Surrogate-model predictions

P-31m calcium metaantimonate (10-12)/I-42d CaGeN2(001) / ML-estimated r²SCAN+rVV10 / ideal work of separation (W_sep) 2.5 J m-2
P63/mmc lanthanum fluoride selenide (10-10)/P-1 Nb2Se9(001) / ML-estimated r²SCAN+rVV10 / ideal work of separation (W_sep) 0.35 J m-2
C2/m barium bismuthate (111)/F-43m TmNiSb(110) / ML-estimated r²SCAN+rVV10 / ideal work of separation (W_sep) 2.87 J m-2
P63/mmc manganese arsenide (10-10)/P4/nmm tin monoxide (001) / ML-estimated r²SCAN+rVV10 (remark: this method failed a lab check: work of separation) / ideal work of separation (W_sep) 0.67 J m-2
P-62m tantalum nitride (10-10)/Pnma palladium monosilicide (101) / ML-estimated r²SCAN+rVV10 / ideal work of separation (W_sep) 3.07 J m-2
R-3m B13C2(0001)/P-3m1 barium magnesium niobate (0001) / ML-estimated r²SCAN+rVV10 (remark: this method failed a lab check: work of separation) / ideal work of separation (W_sep) 3.4 J m-2
indium(101)/lead fluoride (110) / ML-estimated r²SCAN+rVV10 (remark: this method failed a lab check: a work of adhesion's change between two substrates) / separation work 0.38 J m-2
I4/mmm Gd2BiO2(103)/Pmn21 AgCu2PS4(010) / ML-estimated r²SCAN+rVV10 (remark: this method failed a lab check: work of separation) / ideal work of separation (W_sep) 0.78 J m-2
Pmmn Cu3Al(001)/I4/mmm zirconium trialuminide (001) / ML-estimated r²SCAN+rVV10 / ideal work of separation (W_sep) 2.97 J m-2
R-3m arsenic(0001)/R-3m NaInS2(10-11) / ML-estimated r²SCAN+rVV10 (remark: this method failed a lab check: work of separation) / ideal work of separation (W_sep) 0.28 J m-2
Cmcm sodium tetrafluoroaluminate (010)/P2/c scandium niobate (110) / ML-estimated r²SCAN+rVV10 / ideal work of separation (W_sep) 1.12 J m-2
P42/mnm MgSb2O6(001) on F-43m TbNiSb(110) / ML-estimated r²SCAN+rVV10 / ideal work of separation (W_sep) 3.04 J m-2